# Neural-network predictions (not calculations)

When Nb4WSi3 in I4/mcm is calculated with ML-r2SCAN meta-GGA, the minimum unscreened plasma energy over polarizations is 2.99 eV.